# Machine-learning estimates

formula, space group, functional, ħω_p [eV]
Ni2RuTi3, #123, ML-r²SCAN, 3.9
KSrFe6Ag2Sb2As3, P-3m1, ML-r²SCAN, 2.2
Pt3Ca2Ta, #51, ML-r²SCAN, 3.6
Ag3CuBa4, #25, ML-r²SCAN, 3.2
Pb2KCs3F9, #164, ML-r²SCAN, 0.8
AgPt8Sr3, #160, ML-r²SCAN, 4.1
ZnCu2SbS4, #121, ML-r²SCAN, 1.8
IrZnMg2Ca3, #2, ML-r²SCAN, 3.2
Ni8Ag, I4/mmm, ML-r²SCAN, 6.0
Th2Si4Ni3Pd3, Imma, ML-r²SCAN, 3.2
Ti3Rh5Er, #62, ML-r²SCAN, 2.3
Zr3La2, #166, ML-r²SCAN, 3.8
BaLa3Ac4O12, #155, ML-r²SCAN, 0.7
U3ScHf3Lu2, #47, ML-r²SCAN, 2.5
PtAu2La3, #5, ML-r²SCAN, 2.7
AuNi8Sc3, #160, ML-r²SCAN, 2.8
Ni6Ga2VBe5Gd3, #164, ML-r²SCAN, 3.0
Ca2Sr7Ba2, #186, ML-r²SCAN, 1.2
Mo3VS8, #187, ML-r2SCAN+rVV10, 0.7
TiFe6Pt5, C2/m, ML-r²SCAN, 4.4
Ga3IrMg2, #63, ML-r²SCAN, 4.3
Ti3Sb, #223, ML-r²SCAN, 2.9
Au3PtAg2In2Y2, #115, ML-r²SCAN, 5.2
NiRhSr2Ge, #3, ML-r²SCAN, 2.3